Rough figures, taken from calculations and perturbed at random

Within approximate HSE06, a complex of the O vacancy and a vacant O site in Hf0.5Zr0.5O2 in hafnia's polar orthorhombic form, with Hf and Zr in alternate (001) planes is found to have a pair binding energy at total charge +4 of -0.41 eV.
A vacancy on the C site next to interstitial H in 4H-SiC (P63mc) was studied in approximate HSE06, where its binding energy (positive if they attract) (Fermi level at mid-gap) equals 2.38 eV.